# Values estimated by a neural network for known or invented materials (not simulated directly)

* diamond(100) with a Ta5Si3 overlayer: ML-r2SCAN with HSE06 band edges (remark: this method failed a lab check) electron injection barrier 4.17 eV
* AlGaN2(0001) with a TiSb overlayer: ML-r2SCAN with HSE06 band edges (remark: this method failed a lab check) electron injection barrier 0.94 eV
* c-BN(110) with a WIr3 overlayer: ML-r2SCAN with HSE06 band edges (remark: this method failed a lab check) electron injection barrier 3.18 eV
* Ta2Ni on AlGaAs2(001): ML-r2SCAN with HSE06 band edges (remark: this method failed a lab check) electron injection barrier 0.96 eV
* N-terminated diamond(111) with an Ir2Si overlayer: ML-r2SCAN with HSE06 band edges (remark: this method failed a lab check) electron injection barrier 1.43 eV
* Ge(111) with an AuZn overlayer: ML-r2SCAN with HSE06 band edges (remark: this method failed a lab check) electron injection barrier 0.71 eV
* TaB2 on GaP(001): ML-r2SCAN with HSE06 band edges (remark: this method failed a lab check) electron injection barrier 1.04 eV
* N-terminated diamond(100) with a La2Sb overlayer: ML-r2SCAN with HSE06 band edges (remark: this method failed a lab check) electron injection barrier 3.45 eV